cubic KHgF3 (100) with a tetragonal AlInAs2 (100) [zincblende (110)] overlayer, lattice match 2 by ML-r2SCAN+rVV10 with HSE06 band edges -> valence-band offset (AlInAs2 minus KHgF3) 1.7 eV